Calculated results with some random noise added

approximate HSE06 hybrid DFT predicts that Si on Hf's site next to a vacancy of O in monoclinic HfO2 (P21/c) has a (2+/0) level relative to the valence band maximum of 3.43 eV.